Estimates, from a fitted model

# ML-estimated volume per atom [Å³ per atom]
Be0.1Mg0.9O is 9.2
DyHg₄H₆O₆F is 12.9
LuAg₂Sn is 20
Ho2O2S0.4Se0.6 is 16.7
Na₂Bi₂C₂H₇NO₁₃ is 11.2
YbSi₂ (space group Fd-3m) is 18.4
Na₂NiAsO₄F is 12.3
Bi₃AlBr₃ is 35
B₁₀H₄Li₄O₁₉ is 8.6
Nb7Ni5.1Al0.9 is 14.9
FeH₇PSi₃O₅N is 11.1
BaAg5In is 22
Sr2CaCl2O2 is 20
Li₂MnH₁₂S₂O₁₄ is 9.3
NaHoCuWO₆ is 11.8
RbGd₂Ag₃S₅ is 23